Estimates, from a fitted model

compound | ML-estimated elastic stiffness c_13 [GPa]
GaNO4 25.9
PbLi8Na3Br3O15 30.1
CuGe3 54
GdMg2Nd 33.9
SrBrF0.9Cl0.1 34.9
NiKBr3 10.1
NiDy2O6 102
ZnTm2O4 84
TiPd2 (P6/mmm) 117
Zn6Si3Se2O16 68
MnF4 15.3
AlN0.99O0.01 108
Y2Yb 22.3
As4Hg9In2O22 68
Ir3Y 135
CdBrF (#129) 27.6